* tantalum in P6$_{3}$/mmc, hexagonal, single ruthenium impurity atom: ML-r2SCAN meta-GGA heat of solution ΔH$_{sol}$ from the pure element -0.80 eV
* titanium in P6$_{3}$/mmc, hexagonal, single hafnium impurity atom: ML-r2SCAN meta-GGA heat of solution ΔH$_{sol}$ from the pure element 0.19 eV
* scandium in P6$_{3}$/mmc, hexagonal, single selenium impurity atom: ML-r2SCAN meta-GGA heat of solution ΔH$_{sol}$ from the pure element -2.01 eV
* platinum, single magnesium impurity atom: ML-r2SCAN meta-GGA heat of solution ΔH$_{sol}$ from the pure element -2.61 eV
* Ni in P63/mmc, dilute Ta solute: ML-r2SCAN meta-GGA heat of solution ΔH$_{sol}$ from the pure element -0.96 eV
* Zr in Im-3m, dilute La solute: ML-r2SCAN meta-GGA heat of solution ΔH$_{sol}$ from the pure element 0.73 eV
* manganese in P6$_{3}$/mmc, hexagonal, single nickel impurity atom: ML-r2SCAN meta-GGA heat of solution ΔH$_{sol}$ from the pure element -0.42 eV
* rhodium, single hafnium impurity atom: ML-r2SCAN meta-GGA heat of solution ΔH$_{sol}$ from the pure element -2.62 eV
* aluminum, single selenium impurity atom: ML-r2SCAN meta-GGA heat of solution ΔH$_{sol}$ from the pure element 1.04 eV
* Ag in Fm-3m, dilute W solute: ML-r2SCAN meta-GGA heat of solution ΔH$_{sol}$ from the pure element 3.40 eV
* P in P63/mmc, dilute Ga solute: ML-r2SCAN+rVV10 heat of solution ΔH$_{sol}$ from the pure element 0.46 eV
* bismuth in R$\bar{3}$m, rhombohedral, single silver impurity atom: ML-r2SCAN+rVV10 heat of solution ΔH$_{sol}$ from the pure element 1.09 eV
* niobium, single gallium impurity atom: ML-r2SCAN meta-GGA heat of solution ΔH$_{sol}$ from the pure element -0.79 eV
* Fe in Im-3m, dilute Pd solute: ML-r2SCAN meta-GGA heat of solution ΔH$_{sol}$ from the pure element 0.53 eV
* ruthenium in P6$_{3}$/mmc, hexagonal, single aluminum impurity atom: ML-r2SCAN meta-GGA heat of solution ΔH$_{sol}$ from the pure element -0.64 eV
* Te in Im-3m, dilute Mo solute: ML-r2SCAN meta-GGA heat of solution ΔH$_{sol}$ from the pure element 0.36 eV